Approximate values from a learned model for materials that may not exist.

Pu$_2$Cd$_2$PbBr$_{10}$ (No. 2) by ML-r2SCAN+rVV10 => m$_h$ 22.1 m₀
SrNdVO5 (P3121) by ML-r2SCAN => m$_h$ 2.71 m₀
AcZnPO (No. 129) by ML-r2SCAN => m$_h$ 0.55 m₀
GaSbS$_3$ (No. 14) by ML-r2SCAN+rVV10 => m$_h$ 1.19 m₀
La$_3$AlS$_6$ (No. 11) by ML-r2SCAN+rVV10 => m$_h$ 1.01 m₀
Ca$_2$BeH$_2$F$_4$ (No. 121) by ML-r2SCAN => m$_h$ 2.21 m₀
PbCu2Se2 (Fddd) by ML-r2SCAN => m$_h$ 0.53 m₀
BaLi$_2$SiTe$_3$S (No. 1) by ML-r2SCAN+rVV10 => m$_h$ 0.65 m₀
ZnBe$_2$Se$_3$ (No. 9) by ML-r2SCAN => m$_h$ 0.62 m₀
Sc$_3$InGe$_2$Br$_4$ (No. 2) by ML-r2SCAN+rVV10 => m$_h$ 0.47 m₀
Cs$_2$Rb$_4$La$_3$Y$_3$Se$_{12}$ (No. 10) by ML-r2SCAN+rVV10 => m$_h$ 1.11 m₀
K2Rh2GeSe6 (C2/m) by ML-r2SCAN => m$_h$ 1.54 m₀